ML estimates for real and hypothetical materials (not first-principles results).

[ML-r²SCAN+U and HSE06] CaSrMnO4 (space group I4mm): clamped-ion dielectric permittivity ε(∞) = 5.07
[ML-r²SCAN+rVV10 with HSE06 band edges] Ga₂O₃(01-12) [R-3c] on MgB₇(010) [Imma]: valence band discontinuity ΔEv (positive if higher in Ga₂O₃) = -3.53 eV
[ML-r2SCAN] crystalline NbN on top of HfSiO₄ (remark: a learned potential made the glass): work of separation W_sep without relaxation = 1.34 J/m²
[ML-r2SCAN] largely disordered TaY on top of ZrO₂, interfacial oxygen 7 nm⁻² (remark: a learned potential made the glass; this method failed a lab check): effective work function = 3.47 eV
[ML-r2SCAN] ScCrSi (space group Pnma): K0 = 97 GPa
[ML-r²SCAN+rVV10] a-Ge₂₁Sb₁₈Se₆₁ (remark: a learned potential made the glass): formation energy = -0.19 eV per atom
[ML-r²SCAN+rVV10] C₈H₉ClN₄O (space group P-1): K0 = 14.0 GPa
[ML-r²SCAN+rVV10, quasi-harmonic to first order] La4GeSe4 (space group C2/m): r²SCAN orientation-averaged coefficient of linear thermal expansion at 300 K = 10.4 ppm/K
[ML-r²SCAN with HSE06 band edges] Ta5Sb4 on AlN(000-1) (remark: this method failed a lab check): barrier height ΦBn = 2.61 eV
[ML-HSE06] Zn2TeS (space group R3m), (11-20) surface, from the bulk band edges: ionization potential (IP) = 5.33 eV
[ML-PBEsol] (311)-oriented Ba₂InHfO₆ surface (space group Fm-3m): WF = 5.11 eV
[ML-r²SCAN+rVV10] AlSnTaO₅ (space group P3m1): E_form = -2.69 eV per atom